Machine-learning estimates, not calculations

| Compound | Method | Remark | Interface separation energy [J m-2] |
|---|---|---|---|
| Cmcm ScSi(010)/Pnnm InS(100) stack | estimated r²SCAN+rVV10 | this method failed a lab check: work of separation | 1.49 |
| P6/mmm ZrB2(10-11)/C2/m CuAl(11-2) stack | estimated r²SCAN+rVV10 | - | 3.1 |